Rough figures, taken from calculations and perturbed at random

Within approximate HSE06, substitutional S on the O site and substitutional La on the Hf site side by side in monoclinic HfO2 (space group P21/c) (remark: a level of La_Hf–S_O may be missing) is found to have a binding energy of the neutral pair of 2.11 eV.
Within approximate HSE06, a complex of a F_i interstitial and an O_i interstitial in germanium is found to have a binding energy of the pair in charge state -1 of 0.5 eV.
A nearest-neighbor pair of a Ga_i interstitial and a Cd atom occupying a Ga site in wurtzite GaN was studied in approximate HSE06, where its binding energy (positive if they attract) (between neutral defects) equals 3.8 eV.
Within approximate HSE06, the C_As-H_i pair in zinc-blende BAs is found to have a complex binding energy with E_F at the conduction band's bottom of 0.3 eV.
Within approximate HSE06, the Ga_Sn-N_O pair in alpha-SnO is found to have an energy lowering upon pairing, Ga_Sn(+1) + N_O(-1) → Ga_Sn–N_O(0) of 0.5 eV.
The nearest-neighbour pair of a single Al atom replacing Ga and C occupying one O site in beta-Ga2O3 (space group C2/m) was studied in approximate HSE06, where its defect-pair binding energy for Al_Ga(0) + C_O(0) → Al_Ga–C_O(0) equals -0.48 eV.
Within approximate HSE06, a nearest-neighbor pair of F at an O site and an As atom occupying a Ge site in rutile GeO2 is found to have a defect-pair binding energy for As_Ge(+1) + F_O(+1) → As_Ge–F_O(+2) of -0.04 eV.
Within approximate HSE06, Mg on Zr's site next to Nb on Zr's site in monoclinic ZrO2 (remark: the host may rearrange around Mg_Zr–Nb_Zr(+1)) is found to have a pair binding energy (Mg_Zr(0) + Nb_Zr(+1) → Mg_Zr–Nb_Zr(+1)) of 0.02 eV.
Within approximate HSE06, a Cl substitutional on C adjacent to a vanadium substitutional on Si in 4H-CSi is found to have a binding energy of the complex (positive = bound) for (Cl_C-vanadium_Si)[+3] formed from Cl_C[+3] + vanadium_Si[0] of 0.67 eV.
Within approximate HSE06, a single F atom replacing O in the first coordination shell of Mg substituting for Ti in rutile TiO2 (remark: sensitive to the host's soft mode; the host may rearrange around F_O–Mg_Ti(+1)) is found to have a fixed-charge binding energy for F_O(+1) + Mg_Ti(0) → F_O–Mg_Ti(+1) of 0.12 eV.
Within approximate HSE06, Al on C's site next to interstitial H in diamond (C) is found to have a charge-neutral pair binding energy of 3.59 eV.
Within approximate HSE06, substitutional Ga on the Al sublattice next to interstitial Cu in alpha-Al2O3 is found to have a binding energy with pair and constituents neutral of 1.19 eV.